Estimated by a model fitted to DFT

Task: estimate the ML-r²SCAN+rVV10 result for the TiO2-terminated BaTiO3 (001) (cubic perovskite type)/Ba (110) interface (remark: this method failed a lab check: a work of adhesion's change between two substrates).
Answer: W_sep 2.3 J m⁻²

Task: estimate the ML-r²SCAN+rVV10 result for TiO2 (110) [P4_2/mnm] on top of tetragonal Ba2HfS4 (110).
Answer: W_sep 1 J m⁻²

Q: What does ML-r²SCAN+rVV10 give for cubic TiIr3 (111) on top of orthorhombic RuAs2 (001) (remark: this method failed a lab check: work of separation)?
A: The W_sep is 3.5 J m⁻².

Q: What does ML-r²SCAN+rVV10 give for cubic InP (110) on top of cubic K2Te (110)?
A: The W_sep is 0.6 J m⁻².

Q: What does ML-r²SCAN+rVV10 give for cubic Th (100) on top of cubic Nb3Pt (100)?
A: The W_sep is 3.3 J m⁻².

Task: estimate the ML-r²SCAN+rVV10 result for monoclinic ZrTe3 (001) on top of rhombohedral BaGeF6 (01-12) (remark: this method failed a lab check: work of separation).
Answer: W_sep 0.3 J m⁻²

Q: What does ML-r²SCAN+rVV10 give for cubic InP (110) on top of cubic PtAs2 (100)?
A: The W_sep is 1.5 J m⁻².

Task: estimate the ML-r²SCAN+rVV10 result for hexagonal Re (0001) on top of monoclinic Hf2Te (001).
Answer: W_sep 2.4 J m⁻²

Q: What does ML-r²SCAN+rVV10 give for Fm-3m Rh(111) on I4/mcm W5Si3(101)?
A: The W_sep is 5.4 J m⁻².

Q: What does ML-r²SCAN+rVV10 give for hexagonal La (0001) on top of hexagonal MoC (11-20)?
A: The W_sep is 3.2 J m⁻².

Task: estimate the ML-r²SCAN+rVV10 result for cubic HfC (100) on top of cubic Ra (110).
Answer: W_sep 1.1 J m⁻²

Q: What does ML-r²SCAN+rVV10 give for hexagonal C (0001) on top of cubic LuIr2 (111)?
A: The W_sep is 1 J m⁻².

Task: estimate the ML-r²SCAN+rVV10 result for orthorhombic Pd7Se4 (010) on top of tetragonal Bi2O2Se (112) (remark: this method failed a lab check: work of separation).
Answer: W_sep 1.3 J m⁻²

Task: estimate the ML-r²SCAN+rVV10 result for P-3m1 TiTe2(0001) on P4/mmm CoPt(100).
Answer: W_sep 1.5 J m⁻²

Q: What does ML-r²SCAN+rVV10 give for tetragonal WSi2 (110) on top of cubic CoS2 (100)?
A: The W_sep is 2.1 J m⁻².

Task: estimate the ML-r²SCAN+rVV10 result for P4/mmm NbIr(110) on Pnma NiGe(001).
Answer: W_sep 3.7 J m⁻²

Task: estimate the ML-r²SCAN+rVV10 result for orthorhombic Pd2B (010) on top of hexagonal YCo5 (11-21).
Answer: W_sep 3.7 J m⁻²

Task: estimate the ML-r²SCAN+rVV10 result for hexagonal Ti3Al (0001) on top of tetragonal LuPO4 (110) (remark: this method failed a lab check: work of separation).
Answer: W_sep 1.8 J m⁻²

Task: estimate the ML-r²SCAN+rVV10 result for P63/mmc Ti3SiC2(0001) on P4bm Ba2TiSi2O8(110) (remark: this method failed a lab check: work of separation).
Answer: W_sep 2.3 J m⁻²

Q: What does ML-r²SCAN+rVV10 give for P63/mmc Pt2Si3(0001) on P63/mmc Ho(10-11)?
A: The W_sep is 3.6 J m⁻².

Q: What does ML-r²SCAN+rVV10 give for cubic HfN (100) on top of cubic Ca (100)?
A: The W_sep is 1 J m⁻².

Task: estimate the ML-r²SCAN+rVV10 result for orthorhombic CuSe2 (010) on top of rhombohedral Bi3Se4 (0001).
Answer: W_sep 0.3 J m⁻²

Q: What does ML-r²SCAN+rVV10 give for tetragonal Pd4S (100) on top of tetragonal CsAgO (110) (remark: this method failed a lab check: work of separation)?
A: The W_sep is 1.1 J m⁻².

Task: estimate the ML-r²SCAN+rVV10 result for tetragonal In (101) on top of rhombohedral NaInS2 (10-14) (remark: this method failed a lab check: work of separation).
Answer: W_sep 0.5 J m⁻²